Surrogate-model predictions

ML-estimated r2SCAN+rVV10 run on P63mc CdBr2(0001) [4H polytype] on P-3m1 Ag2BaS2(0001) finished: interfacial work of separation = 0.4 J/m²
ML-estimated r2SCAN+rVV10 run on Pm-3m Ni3Ge(111) on P6222 NbGe2(0001) finished: interfacial work of separation = 4.1 J/m²
ML-estimated r2SCAN+rVV10 run on ε-GaSe (0001) on top of Nb2O5 (100) finished: interfacial work of separation = 0.3 J/m²
ML-estimated r2SCAN+rVV10 run on YbIn (110) on top of Ta6S (10-1) finished: interfacial work of separation = 2.5 J/m²
ML-estimated r2SCAN+rVV10 run on Co2MnSi (111) on top of Sc5Ge3 (0001) finished: interfacial work of separation = 3.7 J/m²
ML-estimated r2SCAN+rVV10 run on Ag3AsS3 (11-20) on top of Ba2HfS4 (110) finished: interfacial work of separation = 0.8 J/m²
ML-estimated r2SCAN+rVV10 run on LaScO3 (001) on top of Gd3BiO3 (100) finished: interfacial work of separation = 1.8 J/m²
ML-estimated r2SCAN+rVV10 run on TmIn3 (110) on top of Pt (110) finished: interfacial work of separation = 4.3 J/m²
ML-estimated r2SCAN+rVV10 run on Fm-3m TiN(100) on P-3m1 Ti2O(10-10) finished: interfacial work of separation = 3.6 J/m²
ML-estimated r2SCAN+rVV10 run on Fm-3m TiN(100) on Pbcn Mo2C(101) finished: interfacial work of separation = 3.3 J/m²
ML-estimated r2SCAN+rVV10 run on Ru (0001) bonded to VSi2 (11−21) (remark: this method has passed no lab check, and failed one on pairs that react) finished: interfacial work of separation = 4.8 J/m²
ML-estimated r2SCAN+rVV10 run on SrCO3 (101) on top of CdP2 (010) finished: interfacial work of separation = 0.6 J/m²